ML-r²SCAN shifted to the HSE06 gap predicts that triclinic Cu2 K3 O16 Ta2 V3 in #2 has a linear absorption coefficient (direct transitions, 589 nm) of 0.0 per μm.